Estimates, from a fitted model

# ML-estimated Debye temperature θ_D [kelvins]; ML-estimated enthalpy of formation [eV per atom]; ML-estimated thermal conductivity k [W/(m K)]; ML-estimated highest phonon frequency [THz]; ML-estimated mean atomic volume [Å^3]
K-Zn-Ga compound KZnGa | 237 -0.15 12 6.54 26.6
FeAs1.91Se0.09 | 477 -0.28 6.0 10.4 15.48
Ce-Cr-Al compound CeCr4Al8 | 468 -0.27 5.7 11.9 15.92
La3Mn1.98Hg0.02B2N2.9 (I4/mmm) | 346 -1.15 4.2 26.2 15.11
Mg4Au7P6 (magnesium gold phosphide) | 223 -0.37 6.5 11.3 18.14
W-Ti-Zr compound WTiZr | 249 -0.05 20 7.92 18.71
Au0.2Pd0.8Te2 | 205 -0.26 13 5.51 24.5
BaAs12Os4 (Im-3, no. 204) | 342 -0.39 3.9 9.01 18.65
ordered Zn0.5Cd0.5 | 247 -0.02 100 3.61 18.45
Ag3ErSi2 (silver erbium silicide) | 291 -0.30 18 10.2 18.08
NSb | 305 0.20 12 17.7 16.86
Nd2Ir2Se7 (neodymium iridium selenide) | 237 -1.15 2.0 6.92 21.7
Fe-Rh-Ti compound Fe3RhTi4 | 440 -0.42 24 9.46 13.63
Sc0.57Al0.43Ni | 410 -0.58 36 9.76 14.24
V-Ta compound V0.52Ta0.48 | 269 -0.06 21 8.50 16.00
Ti2Ru2Ag2O (titanium ruthenium silver oxide) | 286 -0.78 4.8 14.0 14.06
La-Ni-Pd-Zn compound La3Ni0.24Pd3.76Zn4 | 216 -0.66 13 5.80 20.4
NbSiS | 482 -0.93 12 12.7 15.95
Be3Ga2Si6O18 | 732 -2.98 9 35.6 11.71
Mn2.15Ir5Si0.05B1.95 | 295 -0.35 11 15.3 12.35
NaRu2Sb2 (sodium ruthenium antimonide) | 238 -0.27 10 8.31 20.5
NbZrMoN3 (niobium zirconium molybdenum nitride) | 597 -1.20 12 18.5 10.91
ErMgAg0.9P0.1 (erbium magnesium silver phosphide) | 227 -0.34 16 7.95 22.7
CaGa2Pt2 (P21/m) | 212 -0.84 33 7.10 18.45